Within ML-r2SCAN+rVV10, a Ra(110)/CaMg2Bi2(0001) stack (remark: this method failed a lab check) is found to have a work of separation (WoS) of 0.83 J/m². Within ML-r2SCAN+rVV10, AlPo2Te2S8 (F-43m) is found to have a predicted VBM–CBM gap of 0.00 eV. Within ML-HSE06 with spin–orbit coupling, Zn0.625Mg0.375S/GaAs0.5625P0.4375 on GaP(110) (remark: this method failed a lab check) is found to have a conduction band lineup (GaAs0.5625P0.4375 measured from Zn0.625Mg0.375S) of -0.08 eV. Within ML-r2SCAN, Ni and Sb on each other's sites in Ni3Sb (I-4) (charge: 0) is found to have an energy cost of swapping two nearby atoms of 2.09 eV. KLi2TaSi4O12 (C2) was studied in ML-r2SCAN, where its static dielectric constant equals 7.8. Ge3SeS2 (R-3) was studied in ML-r2SCAN, where its shear modulus equals 16.3 GPa. Within an ML model of a learned potential, non-crystalline LaSiAlTiON (15 at.% La, 13.8 at.% Si, 7.9 at.% Al, 2.8 at.% Ti, 46.6 at.% O and 13.9 at.% N) is found to have a mass per unit volume of 4.44 g/cm^3. Within ML-r2SCAN+rVV10, P6/mmm LaGa2(10-11) on P-3m1 TiS2(0001) (remark: this method failed a lab check) is found to have a work of separation (WoS) of 1.45 J/m². Within ML-r2SCAN+rVV10, Ta2WMo2O14 (C2/m) is found to have a predicted VBM–CBM gap of 2.22 eV. non-crystalline Sb-Te-As (39 at.% Te and 10 at.% As, balance Sb) was studied in ML-r2SCAN with HSE06's shift (remark: a learned potential made the glass; this method failed a lab check), where its predicted Tauc-plot optical bandgap equals 0.41 eV. A (0001)-oriented surface of V2Rh2C (R-3m) was studied in ML-r2SCAN, where its E_ad of H using r²SCAN equals -0.37 eV. The (011) surface of ScBi (Pnma) was studied in ML-r2SCAN, where its E_ad of H using r²SCAN equals 0.10 eV. Within ML-r2SCAN+rVV10, non-crystalline silicon aluminum phosphorus oxide (Al/(Si+Al+P) = 0.2, P/(Si+Al+P) = 0.13) (remark: a learned potential made the glass) is found to have an E_form of -2.91 eV atom⁻¹. Ga0.1875Al0.8125As/Ge0.78125Si0.21875, coherently strained to (110)-oriented Si0.625Ge0.375 was studied in ML-HSE06 with spin–orbit coupling (remark: this method failed a lab check), where its valence band lineup (Al0.8125Ga0.1875As measured from Si0.21875Ge0.78125) equals -0.89 eV. Within ML-r2SCAN+rVV10, Po4O9 (R-3) is found to have an effective mass of a hole (m*_h) of 2.76 m0. Within ML-PBEsol, a (110)-oriented surface of ZnSb2 (Pna21) is found to have a VBM depth below vacuum of 4.62 eV.